Formula	Symmetry	Method	Elastic constant (C44) [GPa]
Cu11ScSn	C2/m, no. 12	ML-r2SCAN meta-GGA	50.6